These calculated values have been blurred a little, so none is exact.

The entry for diffusion of the O_N-V_N complex in zinc-blende BN (F-43m, q = +2) (remark: The guest and the vacancy have formal charges of one sign, so they may repel, and be kept together only by the definition) records the approximate hybrid DFT (HSE06) highest transition state energy for dopant hopping as 5.49 eV.
With the approximate HSE06 + SOC functional, the barrier height for holes going from In0.625Ga0.375As to In0.5625Al0.4375As for InGaAs (In fraction 0.625)/InAlAs (In fraction 0.5625), coherently strained to (001)-oriented InP works out to about 0.0 eV.
The electron Schottky barrier obtained with approximate r2SCAN+rVV10 with HSE06 band edges for TaB2(10-12) [P6/mmm] on CdGeAs2(101) [I-42d] (remark: this method failed a lab check: a barrier's change between two metals on one substrate) is -0.1 eV.
In the approximate hybrid DFT (HSE06) description of a complex of a F atom occupying an O lattice site and an O vacancy in alpha-SnO, the pairing energy for neutral pair from neutral constituents (positive if bound) is about -0.4 eV.
Q: What is the approximate hybrid DFT (HSE06) impurity segregation energy (interface minus bulk AlAs) for N in place of As at the interface of AlAs on GaAs(001) (1.56×10¹⁴ per cm²)? A: 0.0 eV.
Note that the approximate r2SCAN+rVV10 work of separation for a NiSi2(111) [Fm-3m]/Ca4As2O(001) [I4/mmm] junction (remark: this method failed a lab check: work of separation) is 0.9 J m-2.
The change in the band discontinuities ΔEv and ΔEc (In0.5Al0.5P minus In0.5Ga0.5P) that approximate hybrid DFT (HSE06) assigns to the As-on-P substitutional defect at the interface of In0.5Al0.5P on (001)-oriented In0.5Ga0.5P (1.55×10¹⁴ cm⁻²) is about -0.01 eV.
For a complex of substitutional Au and Mn at an interstitial site in diamond cubic Si, the pairing energy for (Au_Si-Mn_i) (q = +1) from Au_Si (q = 0) + Mn_i (q = +1) (positive if bound) at the approximate DFT (r2SCAN) level of theory is 1.3 eV.
